- SrNi₃C₄O₁₂ (space group R32, #155): ML-HSE06 electronic polarizability volume 21 Å³ per formula unit
- Bi₂K₅Rb (space group P3m1, #156): ML-HSE06 electronic polarizability volume 49 Å³ per formula unit
- CsCu2H3S2O10 (space group C2/m): ML-HSE06 electronic polarizability volume 18 Å³ per formula unit
- Ca3IrO4F (space group I4/mcm): ML-r2SCAN electronic polarizability volume 15 Å³ per formula unit
- W₂Tm₅O₁₂ (space group Pmn2₁, #31): ML-HSE06 electronic polarizability volume 30 Å³ per formula unit
- CeSnF₅ (space group C2/c, #15): ML-HSE06 electronic polarizability volume 10 Å³ per formula unit
- AcLaN₂ (space group Cm, #8): ML-HSE06 electronic polarizability volume 13 Å³ per formula unit
- Sc₂LaO₄F (space group Pbca, #61): ML-r2SCAN electronic polarizability volume 12 Å³ per formula unit